Crystal  Space group  Case  Method  Result
cubic NiHfGe  F-43m  at 300 K  ML-DFT-r2SCAN  κL (isotopically pure) 22.4 W m-1 K-1
monoclinic Tl3LuY2O9  P21/c  temperature: 300  ML-DFT-r2SCAN  Tr(κL)/3 of the isotopically pure material at 300 K (BTE, r2SCAN functional) 2.43 W m-1 K-1
monoclinic ZnBaAs2O7  P21/c  at 300 K  ML-DFT-r2SCAN  κL (isotopically pure) 1.62 W m-1 K-1
trigonal Mo4In3Ta2Ba3O15  P-3m1  at 300 K  ML-r2SCAN+U  κL (isotopically pure) 3.3 W m-1 K-1
Sr3InSIO3  I4/mcm  at 300 K  ML-r2SCAN+rVV10  κL (isotopically pure) 1.88 W m-1 K-1
rhombohedral BS  R3m  -  ML-r2SCAN+D4  Tr(κL)/3 of the isotopically pure material at 300 K (BTE, r2SCAN functional) 192 W m-1 K-1
hexagonal Sr3SbAs  P63/mmc  at 300 K  ML-r2SCAN+rVV10  κL (isotopically pure) 1.09 W m-1 K-1
triclinic ordered RbBr0.25Cl0.75  P-1  at 300 K  ML-r2SCAN+rVV10  κL (isotopically pure) 0.95 W m-1 K-1